Values estimated by a neural network (not calculations).

Calculations on Cs$_{2}$HSn$_{2}$ [Cmcm] with ML-r²SCAN+rVV10 yield a vibrational free energy (1000 K) of -502 meV/atom.
Calculations on Mg$_{5}$Pd$_{6}$In intermetallic [Immm] with ML-r²SCAN yield a volume of 16.0 Å³/atom.
Calculations on Te$_{\mathrm{Zn}}$ in ordered Hg$_{0.5}$Zn$_{0.5}$Te [Pna2$_{1}$] (in the growth that favours it most) with ML-r²SCAN+rVV10 with HSE06 band edges (remark: further charges may be stable) yield a formation energy with Fermi level at valence band top (charge +2) of 0.99 eV.
With ML-r²SCAN+rVV10 shifted to the HSE06 gap, we obtain for calcium bismuth telluride (Ca$_{3}$Bi$_{2}$Te$_{6}$) [R$\bar{3}$m] a refractive index at 589 nm (along c) of 4.30.
Calculations on Ba$_{8}$Cu$_{6}$I$_{2}$O$_{15}$ [Fm$\bar{3}$m] with ML-r²SCAN+U and HSE06 yield a reflectance below the gap of 0.144.
Calculations on melt-quenched amorphous SiPON (19.3 at.% Si, 14 at.% P, 53.4 at.% O and 13.4 at.% N) with ML-r²SCAN+rVV10 (remark: a learned potential made the glass) yield a mean bond length of 1.640 Å.
Calculations on lanthanum manganese oxide (La$_{3}$MnO$_{6}$) [Cmc2$_{1}$] with ML-r²SCAN+U yield an elastic constant (C11) of 186 GPa.
Calculations on Rb2SrMo2O8 [R-3m] with ML-HSE06 yield a refractive index of 1.68.
Calculations on Ir2BiO7 [P2_1/c] with ML-r²SCAN+rVV10 yield an interband ε2 (5 eV) of 5.57.
Calculations on LaTi$_{6}$Zn$_{3}$Ga$_{5}$Rh$_{6}$ [Pm] with ML-r²SCAN yield a wavelength (dip in reflectance) of 496 nm.
With ML-r²SCAN with HSE06 band edges, we obtain for H$_{\mathrm{i}}$ in zinc gold fluoride (ZnAu$_{2}$F$_{8}$) [P2$_{1}$/c] (in the growth that favours it most) (remark: further charges may be stable) a formation energy with Fermi level at valence band top (charge 0) of 1.05 eV.
With ML-r²SCAN+rVV10, we obtain for BiScTe3 [P6/mmm] (at 300 K) a median free path (heat carriers) of 35.9 nm.